the interface of ZnTe0.625Se0.375 with Zn0.4375Cd0.5Mg0.0625Se (substrate: In0.3125Ga0.6875As(110)) was studied in ML-HSE06+SOC (remark: this method failed a lab check), where its electron barrier from the first layer into the second equals -0.8 eV.
the interface of Al0.25In0.75As with In0.375Al0.625As0.75P0.25 (substrate: AlAs(001)) was studied in ML-HSE06+SOC (remark: this method failed a lab check), where its electron barrier from the first layer into the second equals 0.5 eV.
Within ML-HSE06+SOC, the interface of Al0.875Ga0.125As0.25P0.6875Sb0.0625 with GaAs (substrate: GaP(001)) (remark: this method failed a lab check) is found to have an electron barrier from the first layer into the second of 0.5 eV.
the interface of GaP0.5625As0.4375 with AlAs (substrate: In0.375Al0.625As(001)) was studied in ML-HSE06+SOC (remark: this method failed a lab check), where its electron barrier from the first layer into the second equals 0.1 eV.
the interface of ZnTe with Zn0.375Mg0.625Se0.375Te0.625 (substrate: InAs(001)) was studied in ML-HSE06+SOC (remark: this method failed a lab check), where its electron barrier from the first layer into the second equals -0.2 eV.
Within ML-HSE06+SOC, the interface of Sn0.125Ge0.875 with Ge0.0625Si0.9375 (substrate: GaAs(001)) (remark: this method failed a lab check) is found to have an electron barrier from the first layer into the second of -0.6 eV.
Al0.8125Ga0.1875As0.125Sb0.875/InAs on GaAs0.1Sb0.9(110) was studied in ML-HSE06+SOC (remark: this method failed a lab check), where its electron barrier from the first layer into the second equals -1.3 eV.
the interface of InSb0.1875P0.8125 with InP0.1875As0.8125 (substrate: InAs0.1875P0.8125(001)) was studied in ML-HSE06+SOC (remark: this method failed a lab check), where its electron barrier from the first layer into the second equals -0.3 eV.
the interface of AlAs with Al0.9375In0.0625P (substrate: Ge(110)) was studied in ML-HSE06+SOC (remark: this method failed a lab check), where its electron barrier from the first layer into the second equals -0.2 eV.
the interface of Ga0.3125Al0.6875Sb with In0.125Al0.875As0.1875Sb0.8125 (substrate: In0.25Al0.75Sb(001)) was studied in ML-HSE06+SOC (remark: this method failed a lab check), where its electron barrier from the first layer into the second equals -0.1 eV.
Within ML-HSE06+SOC, the interface of InP0.1875As0.8125 with Al0.125In0.875As (substrate: AlP0.3125Sb0.6875(110)) (remark: this method failed a lab check) is found to have an electron barrier from the first layer into the second of 0.1 eV.
the interface of Ga0.6875Al0.3125As with Al0.5In0.5P (substrate: InAs(001)) was studied in ML-HSE06+SOC (remark: this method failed a lab check), where its electron barrier from the first layer into the second equals 0.2 eV.
the interface of Ga0.4375In0.5625As with Al0.1875Ga0.8125As0.25P0.75 (substrate: InP(001)) was studied in ML-HSE06+SOC (remark: this method failed a lab check), where its electron barrier from the first layer into the second equals 0.5 eV.
the interface of Al0.75Ga0.25P with Al0.375In0.625As (substrate: GaAs(001)) was studied in ML-HSE06+SOC (remark: this method failed a lab check), where its electron barrier from the first layer into the second equals 0.1 eV.
Within ML-HSE06+SOC, InAs/CdSe on InP(001) (remark: this method failed a lab check) is found to have an electron barrier from the first layer into the second of 0.2 eV.
Within ML-HSE06+SOC, the interface of Hg0.1875Zn0.3125Mg0.5S with In0.25Al0.75As0.3125P0.6875 (substrate: GaAs(001)) (remark: this method failed a lab check) is found to have an electron barrier from the first layer into the second of 0.3 eV.
the interface of Al0.5In0.5P with In0.1875Al0.8125As0.5625P0.4375 (substrate: GaAs(001)) was studied in ML-HSE06+SOC (remark: this method failed a lab check), where its electron barrier from the first layer into the second equals 0.0 eV.
the interface of In0.0625Al0.9375As0.625P0.375 with Ga0.0625Al0.9375As (substrate: GaAs(110)) was studied in ML-HSE06+SOC (remark: this method failed a lab check), where its electron barrier from the first layer into the second equals 0.1 eV.
Within ML-HSE06+SOC, In0.3125Al0.5Ga0.1875As/Al0.9375Ga0.0625Sb on InP(001) (remark: this method failed a lab check) is found to have an electron barrier from the first layer into the second of 0.3 eV.
Within ML-HSE06+SOC, In0.9375Al0.0625As0.875Sb0.125/In0.875Al0.125As0.5625Sb0.4375 on AlSb(001) (remark: this method failed a lab check) is found to have an electron barrier from the first layer into the second of 0.3 eV.
Within ML-HSE06+SOC, the interface of Ge with InP0.5As0.5 (substrate: GaAs(001)) (remark: this method failed a lab check) is found to have an electron barrier from the first layer into the second of -0.3 eV.
Within ML-HSE06+SOC, Si0.09375Ge0.90625/Si0.0625Ge0.9375 on Si(001) (remark: this method failed a lab check) is found to have an electron barrier from the first layer into the second of 0.0 eV.
the interface of InP with MgS0.75Se0.125Te0.125 (substrate: GaAs(001)) was studied in ML-HSE06+SOC (remark: this method failed a lab check), where its electron barrier from the first layer into the second equals 0.7 eV.
Within ML-HSE06+SOC, In0.8125Ga0.1875As0.5625P0.4375/In0.8125Al0.1875As on InAs0.9375Sb0.0625(001) (remark: this method failed a lab check) is found to have an electron barrier from the first layer into the second of 0.0 eV.